Learned estimates of DFT results for known or invented materials.

Task: estimate the ML-r²SCAN with HSE06 band edges result for Zn at the Cu position (ZnCu) in Cu₂Ga₂TeS₃ in C2 (defect formation energy minimized over growth conditions) (remark: further charges may be stable).
Answer: formation energy with Fermi level in mid gap 0.51 eV

Q: What does ML-r²SCANh give for KCuCO₃ in C2/m?
A: The static dielectric constant is 5.33.

Task: estimate the ML-r²SCAN+U result for the (100) surface of NiTiF6 in Fm-3m (from the bulk band edges).
Answer: ionization energy 9.38 eV

Task: estimate the ML-r²SCAN+rVV10 with HSE06 band edges result for cubic Na₂S(110) on tetragonal NiSi₃P₄(102), lattice match 2.
Answer: valence offset (film less substrate) -2.36 eV

Q: What does ML-HSE06 give for a Hg antisite on the Ba site (HgBa) in Cs₂BaHgSiTe₅ in Pnma (remark: further charges may be stable)?
A: The transition level above valence band (+1/0) is 0.09 eV.

Q: What does ML-r²SCAN with HSE06 band edges give for Os on β-Ga₂O₃(-201) (remark: this method failed a lab check)?
A: The electron barrier is 0.87 eV.

Task: estimate the ML-r²SCAN result for Ag2Ru in I4/mcm.
Answer: bulk modulus 143 GPa

Q: What does ML-HSE06 give for germanium-arsenic-selenium glass (49 at.% Ge, 8 at.% As and 43 at.% Se) (remark: a learned potential made the glass)?
A: The estimated gap without tail states is 1.70 eV.

Q: What does ML-r²SCAN with HSE06 band edges give for VGe₂ on 4H-SiC(000-1) (remark: this method failed a lab check)?
A: The electron barrier is 1.85 eV.

Task: estimate the ML-r²SCAN result for Ge₃CO₄ in Cmcm.
Answer: bulk modulus 50.7 GPa

Q: What does an ML model of the study of a defect (r²SCAN, against HSE06's band edges) give for Li at the Cd position (LiCd) in CdZnSi₂P₄ in I-4 (remark: further charges may be stable)?
A: The defect's formation energy in mid-gap, under the growth that favours it is 0.25 eV.

Task: estimate the ML-r²SCAN+rVV10 result for In2GeS5 in R-3m.
Answer: estimated band gap 0.49 eV

Q: What does ML-r²SCAN give for Y₃TeI₇ in P3m1?
A: The electronic permittivity by r2SCAN is 4.44.

Q: What does ML-r²SCAN give for HfZrIr₂As₂ (101) in Pm (from the bulk band edges)?
A: The ionization energy is 4.21 eV.

Task: estimate the ML-HSE06 result for Pt₂CuSn₂ in P-3m1.
Answer: estimated band gap 0.00 eV

Task: estimate the ML-r²SCAN+D3 result for amorphous As68Se23Te9 (remark: a learned potential made the glass).
Answer: estimated gap without tail states 1.34 eV